Rough figures, taken from calculations and perturbed at random

Within approximate HSE06 hybrid DFT, migration of the Mg_{Zr}–V_{Zr} pair in monoclinic zirconia (q=-6) (remark: The guest and the vacancy have formal charges of one sign, so they may repel, and be kept together only by the definition) is found to have a ΔEm ([0 0 1] direction) of 1.81 eV.
An oxygen monovacancy neighboring a substitutional lithium impurity at the zinc site in wurtzite zinc oxide [P6₃mc] was studied in approximate HSE06 hybrid DFT (remark: Li_Zn probably holds its hole too weakly here), where its complex binding energy for Li_{Zn}[−1] + V_{O}[+2] -> (Li_{Zn}-V_{O})[+1] (energy released on pairing) equals 1.06 eV.
A substitutional nitrogen impurity at the oxygen site neighboring a substitutional gallium impurity at the silicon site in α-quartz silica was studied in approximate HSE06 hybrid DFT, where its charge-state transition level (+1/0) referenced to the VBM equals 1.97 eV.
Within approximate HSE06 hybrid DFT, an interstitial hydrogen atom neighboring a substitutional indium impurity at the hafnium site in monoclinic hafnium oxide is found to have a charge-state transition level (0/−2) referenced to the VBM of 4.68 eV.
A substitutional chlorine impurity at the selenium site neighboring a substitutional aluminum impurity at the zinc site in zinc-blende ZnSe [F-43m] was studied in approximate HSE06 hybrid DFT (remark: the host may rearrange around Al_Zn–Cl_Se(0)), where its complex binding energy for n-type limit, EF = Ec (energy released on pairing) equals -0.05 eV.
Within approximate HSE06 hybrid DFT, a substitutional antimony impurity at the tin site neighboring a substitutional nitrogen impurity at the oxygen site in rutile tin dioxide is found to have a complex binding energy for neutral pair from neutral constituents (energy released on pairing) of 0.92 eV.
Within approximate HSE06 hybrid DFT, B on Si's site next to B on Si's site in 3C-SiC [F-43m] is found to have a complex binding energy for B_{Si}[−1] + B_{Si}[0] -> (B_{Si}-B_{Si})[−1] (energy released on pairing) of 0.51 eV.
Hfᵢ migration in diamond-cubic silicon (q=+1, unpaired electrons: 3) was studied in approximate HSE06 hybrid DFT (remark: If the spin changes on the way, to 1 unpaired electrons, the barrier in r2SCAN could be as low as 2.18 eV; If the spin changes on the way, to 1 unpaired electrons, the barrier in HSE06 could be as low as 2.21 eV), where its barrier to long-range migration in three dimensions equals 2.62 eV.
Within approximate HSE06 hybrid DFT, a substitutional titanium impurity at the aluminum site neighboring a substitutional carbon impurity at the aluminum site in α-alumina (remark: C_Al–Ti_Al(0) has rearranged away from the named sites) is found to have a complex binding energy for EF = Ev + Eg/2 (energy released on pairing) of 0.67 eV.
Ag migration by the interstitial mechanism in GeO2 [P3121] (α-quartz, charge +1) was studied in approximate HSE06 hybrid DFT, where its ΔEm ([0 0 1] direction) equals 0.01 eV.
Within approximate HSE06 hybrid DFT, a gallium monovacancy neighboring a substitutional silicon impurity at the gallium site in wurtzite gallium nitride is found to have a complex binding energy for Si_{Ga}[+1] + V_{Ga}[−3] -> (Si_{Ga}-V_{Ga})[−2] (energy released on pairing) of 1.3 eV.
N on As's site next to interstitial H in zinc-blende GaAs [F-43m] was studied in approximate HSE06 hybrid DFT, where its complex binding energy for neutral pair from neutral constituents (energy released on pairing) equals 1.63 eV.
Within approximate r2SCAN meta-GGA, Wᵢ migration in diamond-cubic germanium (q=0) (remark: At the highest saddle the closed shell isn't the lowest electronic state; If the spin changes on the way, to 2 unpaired electrons, the barrier in r2SCAN in the smaller cell could be as low as 0.76 eV; If the spin changes on the way, to 4 unpaired electrons, the barrier in r2SCAN in the smaller cell could be as low as 0.84 eV) is found to have a barrier to long-range migration in three dimensions of 0.83 eV.
Within approximate HSE06 hybrid DFT, P on Si's site next to interstitial H in HfSiO4 [I41/amd] is found to have a complex binding energy for P_{Si}[+1] + Hᵢ[+1] -> (P_{Si}-Hᵢ)[+2] (energy released on pairing) of -0.29 eV.
An aluminum monovacancy neighboring a substitutional germanium impurity at the aluminum site in wurtzite aluminum nitride [P6₃mc] was studied in approximate HSE06 hybrid DFT, where its charge-state transition level (+1/0) referenced to the VBM equals 1.44 eV.
A substitutional magnesium impurity at the indium site neighboring a substitutional hafnium impurity at the indium site in bixbyite indium oxide [Ia-3] was studied in approximate HSE06 hybrid DFT, where its complex binding energy for Hf_{In}[+1] + Mg_{In}[−1] -> (Hf_{In}-Mg_{In})[0] (energy released on pairing) equals 0.43 eV.
La on Hf's site in HfZrO4 [Pc] (an ordered alloy) was studied in approximate HSE06 hybrid DFT (remark: the host may rearrange around La_Hf(+1)), where its charge-state transition level (+1/0) referenced to the VBM equals 0.05 eV.
Within approximate HSE06 hybrid DFT, N migration by the interstitial mechanism in MgO [Fm-3m] (rock-salt, charge +1, unpaired electrons: 2) is found to have a barrier to long-range migration in three dimensions of 2.41 eV.
Y on Ca's site next to interstitial F in CaF2 [Fm-3m] was studied in approximate HSE06 hybrid DFT (remark: the host may rearrange around Y_Ca–F_i(-1)), where its complex binding energy for Y_{Ca}[0] + Fᵢ[−1] -> (Y_{Ca}-Fᵢ)[−1] (energy released on pairing) equals 0.51 eV.
Within approximate HSE06 hybrid DFT, a boron monovacancy neighboring a substitutional silicon impurity at the boron site in boron nitride [F-43m] is found to have an acceptor ionization energy (0/−1) of 1.8 eV.
A vacancy neighboring substitutional germanium in cubic diamond (carbon) was studied in approximate HSE06 hybrid DFT, where its complex binding energy for EF = Ev + Eg/2 (energy released on pairing) equals 6.41 eV.
Within approximate HSE06 hybrid DFT, an interstitial oxygen atom neighboring a substitutional carbon impurity at the silicon site in beta-silicon nitride (remark: C_Si–O_i(+2) can rearrange into a lower defect; C_Si–O_i can rearrange into a lower defect; the host may rearrange around C_Si–O_i(+2)) is found to have a complex binding energy for C_{Si}[+1] + Oᵢ[+1] -> (C_{Si}-Oᵢ)[+2] (energy released on pairing) of 1.4 eV.
Within approximate HSE06 hybrid DFT, a substitutional yttrium impurity at the lanthanum site neighboring a substitutional nitrogen impurity at the oxygen site in A-lanthanum oxide (remark: the host may rearrange around N_O–Y_La(+2); the host may rearrange around N_O(+2)) is found to have a complex binding energy for N_{O}[+2] + Y_{La}[0] -> (N_{O}-Y_{La})[+2] (energy released on pairing) of 0.87 eV.
A substitutional strontium impurity at the lanthanum site neighboring a substitutional silicon impurity at the aluminum site in rhombohedral perovskite lanthanum aluminate was studied in approximate HSE06 hybrid DFT, where its complex binding energy for p-type limit, EF = Ev (energy released on pairing) equals 0.11 eV.